triclinic Cu2Th3S7 [P1, triclinic] by ML-DFT-r2SCAN -> mean κ_lat at room temperature with no phonon–isotope scattering (r2SCAN phonon BTE) 1.52 W m⁻¹ K⁻¹
La12Ni6Ge [Im-3], (110) surface by ML-DFT-r2SCAN -> work function 2.79 eV
monoclinic Li2ZnGeS4 [Pc, monoclinic] by ML-r2SCAN+rVV10 -> mean κ_lat at room temperature with no phonon–isotope scattering (r2SCAN phonon BTE) 8.0 W m⁻¹ K⁻¹
monoclinic YSc3Se6 [P21/m, monoclinic] by ML-GW (G₀W₀@r2SCAN) -> predicted band gap 1.52 eV
tetragonal MgZrPt2Sb2 [I-42d, tetragonal] by ML-DFT-r2SCAN -> ε∞ 19.5
TiMoB2 [Amm2] by ML-DFT-r2SCAN -> heat of formation -0.85 eV atom⁻¹
Y6Cu2N [P21/c], (011) surface by ML-DFT-r2SCAN -> work function 3.30 eV
triclinic RaNb2O3(PO4)2 [P-1, triclinic], 300 K by ML-DFT-r2SCAN -> isotope-pure lattice thermal conductivity (LTC) 1.54 W m⁻¹ K⁻¹
Ce7MnNb8Ru3O34F7 [P3m1] by ML-DFT-r2SCAN -> predicted band gap 0.19 eV
monolayer hafnium disulfide in contact with Td-WTe2 by ML-r2SCAN+rVV10 -> energy per unit area to separate the interface into unrelaxed slabs 0.25 J m⁻²
monoclinic KLiSrMgF6 [P21, monoclinic] by ML-DFT-r2SCAN -> heat of formation -3.65 eV atom⁻¹
Cd(0001) on MoO3(100) (molybdite structure) by ML-r2SCAN+rVV10 with HSE06 band edges -> n-type SBH 0.44 eV
monoclinic La3Sc2AlO9 [C2/c, monoclinic], La_i center by ML-DFT-HSE06 (remark: further charges may be stable) -> donor level (0/1+) above Ev 4.93 eV
La3In2Zn2 [C2/m] by ML-DFT-r2SCAN -> plasma energy ħω_p 2.63 eV
a-(HfO2)0.592(ZrO2)0.291(La2O3)0.084(Y2O3)0.034 by ML-DFT-r2SCAN (remark: a learned potential made the glass) -> static k value 21.4
tetragonal LiUO2(AsO4)·4H2O [P4/n, tetragonal] by ML-r2SCAN and r2SCAN+rVV10 -> low-frequency dielectric constant 6.00